Approximate values from a learned model for known or invented materials

Crystal; Space group; Theory; Remark; Top optical phonon [cm-1]
Mg5CBi2; Pnma; ML-r2SCAN; without LO-TO splitting; 537
GdCuO2; R-3m; ML-r2SCANh; without LO-TO splitting; 694
KNdTe4; P42/mcm; ML-r2SCAN+rVV10; without LO-TO splitting; 181
RhP; P-6m2; ML-r2SCAN; without LO-TO splitting; 376
La7Pa7Sn3O32; Pc; ML-r2SCAN; without LO-TO splitting; 715
LaInSe2; Cm; ML-r2SCAN+rVV10; without LO-TO splitting; 174
MgWIrO6; P-31c; ML-r2SCAN; without LO-TO splitting; 781
Ba4Ca2Co3Si6O21; P-1; ML-r2SCAN+U; without LO-TO splitting; 1050
BeSi3AsP; P-4m2; ML-r2SCAN+rVV10; without LO-TO splitting; 590
CoAu2O5; C2; ML-r2SCAN; without LO-TO splitting; 680
Ni2RuRh; I-4m2; ML-r2SCAN; without LO-TO splitting; 249
Sr3Al2Sn2H2O11; Cm; ML-r2SCANh; without LO-TO splitting; 3050